# Machine-learning estimates

Calculations on orthorhombic AgSr₂F₈ (Immm) with ML-r²SCAN yield a predicted bandgap of 1.18 eV.